ML estimates for materials that may not exist (not calculations):

We ran ML-r2SCAN+rVV10 on amorphous P-Te-O-N (cation ratio P:Te = 55:45, N/(N+O) = 0.5) (remark: a learned potential made the glass) and found that its formation energy per atom (E_form) is -1.1 eV per atom.
We ran ML-r2SCAN+rVV10 on amorphous HfLuAlSiOx (Hf:Lu:Al:Si = 62:14:13:11) (remark: a learned potential made the glass) and found that its formation energy per atom (E_form) is -3.6 eV per atom.